Estimates, from a fitted model

Columns: ML-estimated bandgap [electron volts]; ML-estimated characteristic Debye temperature [K]
Sr4Hf3O10 = 5.74 477
EuNa2SnSe4 = 2.04 185
Rb10Zn4Ge3.9Si0.1S17 = 3.27 199
NaAgS = 1.68 255
hexagonal Cd0.8Cu0.2S (No. 186) = 1.88 226
PdSO3 = 2.60 224
LaScAs4O13 = 5.04 400
Ba3Bi2Te0.84Se0.16O9 = 2.37 296